Machine-learning estimates, not calculations

With ML-HSE06, we obtain for the (K$_{Al}$ + P$_{Al}$) complex in sapphire (aluminium oxide) (remark: shallow levels aren't counted) a trap level E$_{t}$ − E$_{v}$ (4−/2−) of 6.81 eV. With ML-predicted HSE06, we obtain for P on O's site next to a vacancy of O in β-Ga2O3 (space group C2/m) (remark: shallow levels aren't counted) a trap level E$_{t}$ − E$_{v}$ (3+/5+) of 1.21 eV.